# A fitted model's guesses (not calculations)

orthorhombic LiMg2Fe3O4(BO3)2 (#55) by ML-r²SCAN+U (remark: without LO-TO splitting) => highest optical phonon frequency at Γ 1400 cm^-1
amorphous Ni38Mg37Hf25 oxide by ML-r²SCAN+rVV10 (remark: a learned potential made the glass) => mass density ρm 6.21 g/cm^3
P (Cmce), dilute Al solute by ML-r²SCAN+rVV10 => E_sol relative to the pure solute element 0.40 eV
AuGa2 on Ge(111) by ML-r²SCAN with HSE06 band edges (remark: this method failed a lab check) => Schottky barrier Φn 0.69 eV
KB12N12(N3) (P1), Ba on K's site by ML-r²SCAN with HSE06 band edges (remark: further charges may be stable) => transition level ε(+/0) measured from the VBM 4.04 eV
(11-24) trigonal RbKThBr6 surface (#163), from the bulk band edges by ML-HSE06 => ionization potential (IP) 7.85 eV
Ir(111) on MgGa2O4(001) (spinel structure) by ML-r²SCAN+rVV10 (remark: this method failed a lab check) => separation work 1.03 J m-2
tetragonal TiRh2Cd (#123) by ML-r2SCAN => bulk modulus B0 181 GPa